Surrogate-model predictions

hafnon, HfSiO4, Sb on interstitial sites in the +5 charge state by ML-r2SCAN → migration barrier 2.13 eV